Estimates for ideal, clean interfaces

ML-r²SCAN+rVV10 gives α-Ti3AlC2(0001) on hcp Os(10-11) a W_sep of 6.24 J m⁻². ML-r²SCAN+rVV10 predicts that cubic NiMnSb(111) on cubic SrS(100) (remark: this method failed a lab check: work of separation) has a W_sep of 0.92 J m⁻². ML-r²SCAN+rVV10 predicts that tetragonal FePd(101) on tetragonal Pr2O2Te(103) (remark: this method failed a lab check: work of separation) has a W_sep of 1.48 J m⁻². ML-r²SCAN+rVV10 gives P4/mmm NbIr(110) on F-43m ZnSe(110) (remark: this method failed a lab check: work of separation) a W_sep of 2 J m⁻². ML-r²SCAN+rVV10 gives tetragonal MnAl(001) on tetragonal Sn(101) a W_sep of 2.46 J m⁻². ML-r²SCAN+rVV10 gives Ibam Ba2ZnAs2(010) on Fddd InOF(011) a W_sep of 1.49 J m⁻². ML-r²SCAN+rVV10 gives Pt(111) on B-ended Ta2B(001) (CuAl2 structure) (remark: this method has passed no lab check, and failed one on pairs that react) a W_sep of 4.8 J m⁻². ML-r²SCAN+rVV10 gives Cmcm VB(111) on P-6m2 WC(10-10) a W_sep of 4.93 J m⁻². ML-r²SCAN+rVV10 predicts that orthorhombic Ag2O3(110) on rhombohedral KLaS2(0001) has a W_sep of 0.84 J m⁻². ML-r²SCAN+rVV10 gives tetragonal Sr2Nb5O9(001) on cubic GaSb(100) (remark: this method failed a lab check: work of separation) a W_sep of 1.13 J m⁻². ML-r²SCAN+rVV10 predicts that cubic TiN(100) on tetragonal Y2Ge2O7(001) (remark: this method failed a lab check: work of separation) has a W_sep of 1.32 J m⁻². ML-r²SCAN+rVV10 gives L12 CuAu3(110) on hexagonal MoN(10-10) a W_sep of 2.85 J m⁻². ML-r²SCAN+rVV10 gives C49 ZrSi2(021) on tetragonal Sn(100) a W_sep of 1.32 J m⁻². ML-r²SCAN+rVV10 gives cubic ZnS(100) on tetragonal SrMoO4(001) a W_sep of 0.84 J m⁻². ML-r²SCAN+rVV10 predicts that L12 CuAu3(111) on trigonal GaPO4(0001) (remark: this method failed a lab check: work of separation) has a W_sep of 1.26 J m⁻². ML-r²SCAN+rVV10 gives cubic Mo3Ge(100) on rock-salt HoS(100) a W_sep of 2.03 J m⁻².